Estimates from a network trained on simulations for materials that may not exist

We ran ML-r2SCAN with HSE06 band edges on chlorine replacing oxygen in MoAl2O6 (space group P4_2/mnm) (optimal growth conditions for forming the defect) (remark: further charges may be stable) and found that its defect formation enthalpy with the Fermi energy at midgap is 1.63 eV. We ran ML-r2SCAN with HSE06 band edges on a native arsenic interstitial in Al7InAs8 (space group F-43m) (optimal growth conditions for forming the defect) (remark: further charges may be stable) and found that its defect formation enthalpy with the Fermi energy at midgap is 3.30 eV. We ran ML-r2SCAN+rVV10 with HSE06 band edges on Nd on Al's site in Mg2AlCd2Te4P (space group R3) (in the growth that favours it most) (remark: further charges may be stable) and found that its defect formation enthalpy with the Fermi energy at midgap is 1.66 eV. We ran ML-r2SCAN with HSE06 band edges on a vacant barium site in V6Ba2O17 (space group P2_1) (optimal growth conditions for forming the defect) (remark: further charges may be stable) and found that its defect formation enthalpy with the Fermi energy at midgap is 2.72 eV. When fluorine replacing tellurium in BiSb7Te12 (space group C2/m) is calculated with an ML model of the study of a defect (r2SCAN+rVV10, against HSE06's band edges) (remark: further charges may be stable), the mid-gap defect formation energy in the most favourable chemical-potential limit is 1.23 eV. We ran ML-r2SCAN+rVV10 with HSE06 band edges on Mn on In's site in LiAc2InS5 (space group Cmc21) (in the growth that favours it most) (remark: further charges may be stable) and found that its defect formation enthalpy with the Fermi energy at midgap is 0.14 eV. When Tb on Sb's site in SbO(AsO4) (space group P212121) (in the growth that favours it most) is calculated with ML-r2SCAN with HSE06 band edges (remark: further charges may be stable), the defect formation enthalpy with the Fermi energy at midgap is 4.41 eV. When interstitial H in CdP2 (space group P43212) (in the growth that favours it most) is calculated with ML-r2SCAN with HSE06 band edges (remark: further charges may be stable), the defect formation enthalpy with the Fermi energy at midgap is 1.55 eV.